According to ML-r2SCAN, a neutral Y vacancy in hexagonal Y$_3$Ir$_3$NiGa$_2$ (space group P$\bar{6}$2m, no. 189) (Y-rich growth conditions) has a formation energy of 3.97 eV.